ML estimates for real and hypothetical materials.

With ML-DFT (r2SCAN), we obtain for triclinic Ga₁₀O₁₄S (P1̄, #2) a m_e* of 0.29 m₀.
Calculations on monoclinic Na₇La₇Po₁₄Xe (P2₁, #4) with ML-r²SCAN+rVV10 yield a m_e* of 0.78 m₀.
Calculations on Ac2O2(O2) (C2/m) with ML-DFT (r2SCAN) yield a m_e* of 0.82 m₀.
With ML-r²SCAN+rVV10, we obtain for triclinic KH₅C₂BrN₂F (P1̄, #2) a m_e* of 1.29 m₀.
Calculations on rhombohedral RbPb(HF₂)₃ (R3̄, #148) with ML-DFT (r2SCAN) yield a m_e* of 1.79 m₀.
Calculations on monoclinic Ni₃TeO₆ (nickel orthotellurate) (C2/c, #15) with ML-r²SCAN+U yield a m_e* of 0.38 m₀.
Calculations on KNa2PO4 (P-421c) with ML-DFT (r2SCAN) yield a m_e* of 0.51 m₀.
Calculations on monoclinic NaYP₂S₆ (C2, #5) with ML-r²SCAN+rVV10 yield a m_e* of 1.30 m₀.
Calculations on tetragonal Cs₃In₅As₄ (I4̄m2, #119) with ML-DFT (r2SCAN) yield a m_e* of 0.174 m₀.
With ML-r²SCAN+rVV10, we obtain for orthorhombic ZnGeSe₃ (C222₁, #20) a m_e* of 0.29 m₀.
With ML-r²SCAN+rVV10, we obtain for triclinic C₁₄H₁₈ClNO₂ (P1̄, #2) a m_e* of 7.4 m₀.
With ML-HSE06 with spin-orbit coupling where it matters, over all directions, we obtain for rhombohedral LaInS₂ (R3̄m, #166) a m_e* of 1.04 m₀.